Values estimated by a neural network (not first-principles results):

ML-r2SCAN with HSE06's shift predicts that a-Y–Al–Hf–O (13.6 at.% Y, 12.4 at.% Al, 11.7 at.% Hf and 62.3 at.% O) (remark: a learned potential made the glass; this method failed a lab check) has an estimated Tauc gap energy ET of 5.69 eV. ML-r2SCAN with HSE06's shift predicts that a-Ba–Nb–Zn–O (20.5 at.% Ba, 16 at.% Nb, 1.5 at.% Zn and 62 at.% O) (remark: a learned potential made the glass; this method failed a lab check) has an estimated Tauc gap energy ET of 4.89 eV.